These calculated values have been blurred a little, so none is exact.

Approximate r2SCAN puts the highest transition state energy for dopant hopping for vacancy-mediated vanadium diffusion on the Ti sublattice in titanium nitride at about 3.4 eV.
The highest transition state energy for dopant hopping obtained with approximate r2SCAN for migration of the Mg_Ir–V_Ir pair in iridium is about 1.2 eV.
Entry for migration of the P_Si–V_Si pair in fluorite-type nickel disilicide: approximate r2SCAN highest transition state energy for dopant hopping = 1.09 eV.
As for migration of the Mg_Al–V_Al pair in aluminum nitride (q=-4) (remark: The guest and the vacancy have formal charges of one sign, so they may repel, and be kept together only by the definition), the highest transition state energy for dopant hopping with approximate r2SCAN comes out at about 1.42 eV.
The approximate HSE06 number for the highest transition state energy for dopant hopping of migration of the P_Si–V_Si pair in 3C-silicon carbide (q=0, unpaired electrons: 1) is about 5.04 eV.
Checked the approximate r2SCAN highest transition state energy for dopant hopping for migration of the La_Y–V_Y pair in rhombohedral yttrium oxyfluoride (q=-3) and got 3.14 eV.
